Formula	Space group	System	Theory	Remark	Result
SrO2·8H2O	P2/c	(11-1) surface, from the bulk band edges	ML-HSE06 hybrid DFT	-	ionization potential (IP) 6.94 eV
C9H8N2O7	Fdd2	(110) surface	ML-r2SCAN meta-GGA	-	surface energy 0.14 J m-2
NbGa3/c-BN(001) stack	-	-	ML-r2SCAN with HSE06 band edges	this method failed a lab check	n-type Schottky barrier 3.10 eV
amorphous Si73Al27 oxynitride with 38% N	-	-	ML-r2SCAN+rVV10	a learned potential made the glass	per-atom formation energy -2.21 eV atom⁻¹
Pd5 Si3	P63/mcm	-	ML-r2SCAN, quasi-harmonic to first order	-	mean linear thermal expansion coefficient at 300 K from r2SCAN 13.2 ppm/K
Ag2 Ga5 Pd5	P-4m2	(112) surface	ML-r2SCAN meta-GGA	-	surface energy 1.07 J m-2
Cd5 S1 Te4	Imm2	(100) surface, from the bulk band edges	ML-HSE06 hybrid DFT	-	ionization potential (IP) 5.77 eV
amorphous Ti69Hf31 oxide	-	-	ML-r2SCAN+rVV10	a learned potential made the glass	tensile modulus 132 GPa
Mg1 Se2 Zn1	Pmc21	antisite Se on the Mg sublattice (SeMg)	ML-r2SCAN with HSE06 band edges	further charges may be stable	(+/0) charge transition level above the VBM 0.73 eV
amorphous La47Ti37Nb16 oxide	-	-	ML-r2SCAN meta-GGA	a learned potential made the glass	zero-frequency dielectric constant 24.3
Eu3MgAl	Cmcm	-	ML-r2SCAN+rVV10	-	modulus of rigidity 18.3 GPa
Cd3TeSe2	Fdd2	Te on Cd's site	ML-HSE06 hybrid DFT	further charges may be stable	(0/-) charge transition level above the VBM 1.44 eV